crystal	method	remark	result
lead metastannate/lanthanum yttrium oxide heterostructure, strained to LaScO3 (001)	an ML model of a dielectric-dependent hybrid + SOC	this method failed a lab check	conduction band discontinuity ΔE_c (positive if higher in LaYO3) 3.35 eV
β-(In0.25Ga0.75)2O3/β-Al0.25In0.25Ga1.5O3 heterostructure, strained to β-Ga2O3 (−201)	an ML model of a dielectric-dependent hybrid + SOC	this method failed a lab check	conduction band discontinuity ΔE_c (positive if higher in β-Al0.25In0.25Ga1.5O3) 0.27 eV
β-Al1.5In0.25Ga0.25O3/β-Al0.25In0.25Ga1.5O3 on β-Al1.5Ga0.5O3(001)	an ML model of a dielectric-dependent hybrid + SOC	this method failed a lab check	conduction band discontinuity ΔE_c (positive if higher in β-Al0.25In0.25Ga1.5O3) -0.92 eV
LaAl0.75Y0.25O3/LaGa0.25Sc0.75O3 heterostructure, strained to SrSnO3 (001)	an ML model of a dielectric-dependent hybrid + SOC	this method failed a lab check	conduction band discontinuity ΔE_c (positive if higher in LaGa0.25Sc0.75O3) 0.16 eV
β-Al1.25In0.25Ga0.5O3/β-Al0.75In0.25GaO3 heterostructure, strained to β-Ga2O3 (001)	an ML model of a dielectric-dependent hybrid + SOC	this method failed a lab check	conduction band discontinuity ΔE_c (positive if higher in β-Al0.75In0.25GaO3) -0.22 eV
Ba0.5Pb0.5HfO3/LaGa0.75Sc0.25O3 on Ba0.5Pb0.5Sn0.5Ti0.5O3(001)	an ML model of a dielectric-dependent hybrid + SOC	this method failed a lab check	conduction band discontinuity ΔE_c (positive if higher in LaGa0.75Sc0.25O3) 1.63 eV
Na0.5Ag0.5NbO3/K0.5Na0.5NbO3 heterostructure, strained to BiScO3 (001)	an ML model of a dielectric-dependent hybrid + SOC	this method failed a lab check	conduction band discontinuity ΔE_c (positive if higher in K0.5Na0.5NbO3) -0.10 eV
potassium niobate/BaSn0.75Ge0.25O3 heterostructure, strained to PrScO3 (001)	an ML model of a dielectric-dependent hybrid + SOC	this method failed a lab check	conduction band discontinuity ΔE_c (positive if higher in BaSn0.75Ge0.25O3) -0.48 eV
LaSc0.5In0.5O3/barium titanate heterostructure, strained to SrZrO3 (001)	an ML model of a dielectric-dependent hybrid + SOC	this method failed a lab check	conduction band discontinuity ΔE_c (positive if higher in BaTiO3) -2.97 eV
K0.5Ag0.5TaO3/Ba0.5Sr0.5TiO3 on SrTiO3(001)	an ML model of a dielectric-dependent hybrid + SOC	this method failed a lab check	conduction band discontinuity ΔE_c (positive if higher in Ba0.5Sr0.5TiO3) -0.18 eV
β-Al0.5In0.5GaO3/β-(Al0.375Ga0.625)2O3 heterostructure, strained to β-Al0.75Ga1.25O3 (001)	an ML model of a dielectric-dependent hybrid + SOC	this method failed a lab check	conduction band discontinuity ΔE_c (positive if higher in β-Al0.75Ga1.25O3) 0.79 eV
strontium hafnate/KTa0.75Nb0.25O3 heterostructure, strained to SrTiO3 (001)	an ML model of a dielectric-dependent hybrid + SOC	this method failed a lab check	conduction band discontinuity ΔE_c (positive if higher in KTa0.75Nb0.25O3) -2.69 eV
Ca0.5Pb0.5Sn0.75Ti0.25O3/lead metastannate heterostructure, strained to SrHfO3 (001)	an ML model of a dielectric-dependent hybrid + SOC	this method failed a lab check	conduction band discontinuity ΔE_c (positive if higher in PbSnO3) -0.78 eV
Sr0.5Pb0.5Zr0.5Hf0.5O3/lead metastannate heterostructure, strained to PbHfO3 (001)	an ML model of a dielectric-dependent hybrid + SOC	this method failed a lab check	conduction band discontinuity ΔE_c (positive if higher in PbSnO3) -1.64 eV
lead metastannate/PbHf0.5Ti0.5O3 heterostructure, strained to SrHf0.5Ti0.5O3 (001)	an ML model of a dielectric-dependent hybrid + SOC	this method failed a lab check	conduction band discontinuity ΔE_c (positive if higher in PbHf0.5Ti0.5O3) 0.49 eV
barium titanate/K0.5Ag0.5TaO3 heterostructure, strained to La0.5Bi0.5InO3 (001)	an ML model of a dielectric-dependent hybrid + SOC	this method failed a lab check	conduction band discontinuity ΔE_c (positive if higher in K0.5Ag0.5TaO3) 0.32 eV
β-Al0.75In0.25GaO3/β-(Al0.75Ga0.25)2O3 heterostructure, strained to β-Ga2O3 (010)	an ML model of a dielectric-dependent hybrid + SOC	this method failed a lab check	conduction band discontinuity ΔE_c (positive if higher in β-Al1.5Ga0.5O3) 0.95 eV
lanthanum scandate/K0.5Na0.5SbO3 heterostructure, strained to Ba0.5Pb0.5Zr0.5Ge0.5O3 (001)	an ML model of a dielectric-dependent hybrid + SOC	this method failed a lab check	conduction band discontinuity ΔE_c (positive if higher in K0.5Na0.5SbO3) -4.04 eV
β-Al0.25Bi1.75O3/β-Al0.5Ga1.5O3 on β-Ga2O3(010)	an ML model of a dielectric-dependent hybrid + SOC	this method failed a lab check	conduction band discontinuity ΔE_c (positive if higher in β-Al0.5Ga1.5O3) 1.45 eV
BaZr0.75Ti0.25O3/BaTiO3 on Sr0.5Pb0.5SnO3(001)	an ML model of a dielectric-dependent hybrid + SOC	this method failed a lab check	conduction band discontinuity ΔE_c (positive if higher in BaTiO3) -0.66 eV
β-Al1.5In0.25Ga0.25O3/β-(Al0.375Ga0.625)2O3 heterostructure, strained to β-Al0.5Ga1.5O3 (010)	an ML model of a dielectric-dependent hybrid + SOC	this method failed a lab check	conduction band discontinuity ΔE_c (positive if higher in β-Al0.75Ga1.25O3) -0.17 eV
Ba0.5Pb0.5TiO3/AgNbO3 on SrSn0.75Ti0.25O3(001)	an ML model of a dielectric-dependent hybrid + SOC	this method failed a lab check	conduction band discontinuity ΔE_c (positive if higher in AgNbO3) -0.35 eV
Ba0.5Pb0.5TiO3/LaSc0.25Lu0.75O3 heterostructure, strained to SrTiO3 (001)	an ML model of a dielectric-dependent hybrid + SOC	this method failed a lab check	conduction band discontinuity ΔE_c (positive if higher in LaSc0.25Lu0.75O3) 3.49 eV
Ca0.5Pb0.5Zr0.5Hf0.5O3/yttrium scandate heterostructure, strained to BiScO3 (001)	an ML model of a dielectric-dependent hybrid + SOC	this method failed a lab check	conduction band discontinuity ΔE_c (positive if higher in YScO3) 1.09 eV